formula & symmetry & case & theory & result \\
\hline
Zn2TiSiN4(100) surface & No. 31 & - & ML-RPBE & adsorption energy of O by RPBE 1.2 eV \\
CoRhBi & P63/mmc & (10-11) surface & ML-r2SCAN meta-GGA & adsorption energy of H by r2SCAN -0.4 eV \\
Ca2RhZn6 & P-3m1 & (01-11) surface & ML-RPBE & adsorption energy of OH by RPBE -1.0 eV \\
LiRh3Pd4In8(221) surface & No. 221 & - & ML-r2SCAN meta-GGA & adsorption energy of H by r2SCAN -0.3 eV \\
ScAu2(001) surface & No. 63 & - & ML-RPBE & adsorption energy of N by RPBE 0.4 eV \\
Hf2CoS2 & C2/m & (010) surface & ML-RPBE & adsorption energy of CO by RPBE -1.5 eV \\
SrIn20Co3Ag2Rh3 & Cmmm & (110) surface & ML-RPBE & adsorption energy of S by RPBE -1.1 eV \\
KMn2Mo2Si8N16 & Cmcm & (001) surface & an ML model of the study of adsorption in HSE06+D4 (starting from r2SCAN's structures) & adsorption energy of H by HSE06+D4 0.0 eV \\
VTe5 & Cmcm & (010) surface & ML-RPBE & adsorption energy of N by RPBE 2.2 eV \\
Ca3AlAs3(011) surface & No. 62 & - & an ML model of the study of adsorption in HSE06 (starting from r2SCAN's structures) & adsorption energy of CO by HSE06 -0.4 eV \\
Nb5B6(010) surface & No. 65 & - & ML-r2SCAN meta-GGA & adsorption energy of OOH by r2SCAN 1.5 eV \\
La3YIr2 & R-3m & (0001) surface & ML-RPBE & adsorption energy of S by RPBE -2.7 eV \\
La2In(210) surface & No. 62 & - & an ML model of the study of adsorption in HSE06+D4 (starting from r2SCAN+rVV10's structures) & adsorption energy of H by HSE06+D4 -1.0 eV \\
Ir6Pt2B8IBr2(011) surface & No. 2 & - & an ML model of the study of adsorption in HSE06+D4 (starting from r2SCAN's structures) & adsorption energy of S by HSE06+D4 -0.6 eV \\
MnInGaCo3(11-20) surface & No. 156 & - & ML-RPBE & adsorption energy of S by RPBE -2.0 eV \\
ScRh3Ge2 & C2/m & (11-3) surface & ML-RPBE & adsorption energy of OH by RPBE -0.7 eV \\